Ir$_{12}$Sc$_2$Ge$_7$ in No. 174 | ML-DFT-r2SCAN | fraction of daylight transmitted by a 10-nm-thick film: 20.6 %
Ag$_5$In$_3$Mg$_9$ in No. 162 | ML-DFT-r2SCAN | fraction of daylight transmitted by a 10-nm-thick film: 19.2 %
Y12Co5In in Immm | ML-DFT-r2SCAN | fraction of daylight transmitted by a 10-nm-thick film: 23.9 %
FeY$_2$Ge$_3$ in No. 25 | ML-DFT-r2SCAN | fraction of daylight transmitted by a 10-nm-thick film: 25.2 %
Hf2NbGa in P4/nbm | ML-DFT-r2SCAN | fraction of daylight transmitted by a 10-nm-thick film: 25.6 %
CaMg3 in Cmcm | ML-DFT-r2SCAN | fraction of daylight transmitted by a 10-nm-thick film: 35.0 %
Ru$_7$Ga$_3$Cr$_3$TiTa$_{14}$ in No. 65 | ML-DFT-r2SCAN | fraction of daylight transmitted by a 10-nm-thick film: 14.0 %
CaLa2Ag in P4/mmm | ML-DFT-r2SCAN | fraction of daylight transmitted by a 10-nm-thick film: 35.0 %